# Predictions of a model fitted to DFT for materials that may not exist

MgGeP2N5 (#14) / ML-r²SCAN / net spin moment 0.000 μB per atom